# Surrogate-model predictions

Calculations on the tetragonal TeO2(101)/tetragonal BaTiO3(110) interface with ML-r²SCAN+rVV10 (remark: this method failed a lab check) yield a work of separation W_sep of 0.96 J/m2.

With ML-r²SCAN+rVV10, we obtain for the orthorhombic GeSe(100)/rhombohedral RbLaO2(0001) interface (remark: this method failed a lab check) a work of separation W_sep of 0.26 J/m2.

Calculations on P63/mmc Ru(10-10) on Pnma ScAlO3(110) with ML-r²SCAN+rVV10 (remark: this method failed a lab check) yield a work of separation W_sep of 1.86 J/m2.

Calculations on the cubic NaI(110)/hexagonal C(0001) interface, coincidence cell 2 with ML-r²SCAN+rVV10 (remark: this method failed a lab check) yield a work of separation W_sep of 0.22 J/m2.

With ML-r²SCAN+rVV10, we obtain for the orthorhombic Pb2OClF(010)/monoclinic Bi2In4S9(100) interface (remark: this method failed a lab check) a work of separation W_sep of 0.29 J/m2.

Calculations on the cubic CaS(100)/orthorhombic BiNbO4(010) interface with ML-r²SCAN+rVV10 (remark: this method failed a lab check) yield a work of separation W_sep of 0.59 J/m2.

Calculations on the rhombohedral Pd20Te7(10-11)/hexagonal Cd(0001) interface with ML-r²SCAN+rVV10 (remark: this method failed a lab check) yield a work of separation W_sep of 1.95 J/m2.

With ML-r²SCAN+rVV10, we obtain for Pm-3m ScPd3(110) on F-43m ZnSe(110) (remark: this method failed a lab check) a work of separation W_sep of 1.90 J/m2.

With ML-r²SCAN+rVV10, we obtain for the orthorhombic Ag2O3(010)/cubic IrP3(110) interface, coincidence cell 3 (remark: this method failed a lab check) a work of separation W_sep of 4.40 J/m2.

With ML-r²SCAN+rVV10, we obtain for the hexagonal V2AlC(0001)/triclinic HfZrO4(101) [baddeleyite (-101)] interface (remark: this method failed a lab check) a work of separation W_sep of 2.29 J/m2.

Calculations on the cubic Cu3TaTe4(110)/hexagonal MoTe2(0001) interface with ML-r²SCAN+rVV10 (remark: this method failed a lab check) yield a work of separation W_sep of 0.35 J/m2.

With ML-r²SCAN+rVV10, we obtain for the orthorhombic Pd3Te2(010)/tetragonal Ba2ZrS4(001) interface (remark: this method failed a lab check) a work of separation W_sep of 0.97 J/m2.

With ML-r²SCAN+rVV10, we obtain for the orthorhombic BaGeO3(001)/hexagonal TiSe(10-10) interface (remark: this method failed a lab check) a work of separation W_sep of 0.68 J/m2.

Calculations on the orthorhombic Sr2GeSe4(100)/orthorhombic NiGe(001) interface with ML-r²SCAN+rVV10 (remark: this method failed a lab check) yield a work of separation W_sep of 0.90 J/m2.

With ML-r²SCAN+rVV10, we obtain for the InSe(0001) (P6_3/mmc)/cubic SrMnO3(111) interface (remark: this method failed a lab check) a work of separation W_sep of 0.37 J/m2.

Calculations on the rhombohedral GaF3(01-12)/cubic CdTe(110) interface with ML-r²SCAN+rVV10 (remark: this method failed a lab check) yield a work of separation W_sep of 0.48 J/m2.